Estimates, from a fitted model

# ML-estimated band gap E_g [eV]; ML-estimated thermal conductivity k [W/(m K)]
Ag3SbSe4 = 0.71 0.43
RbLiTe = 3.01 1.3
SiS0.44Se1.56 = 2.23 3.6
PbW0.9Mo0.1O4 (space group I41/a) = 3.98 1.5
Sr2TbNbO6 = 3.81 2.2
Er3Al0.1Ga0.9S6 = 2.85 1.6
SrAgN = 0.91 2.7
K3Ag9(VS4)4 = 1.47 0.63
Zn0.1Mn0.9Ga2Se4 = 2.53 2.7
Rb3BiSe3 = 1.78 0.57
Sr2MgB2S0.6O5.4 = 5.41 2.4
Sr2Mg4Al3GaN8 = 3.56 3.0
Sr2ZnO2Co2Se2 (space group I4/mmm) = 1.35 2.2
K1.7Cs0.3PdCl6 = 1.87 1.0
H4C12S4I3ClO2 = 1.80 1.9
Cu1.87Bi0.13O = 2.19 2.0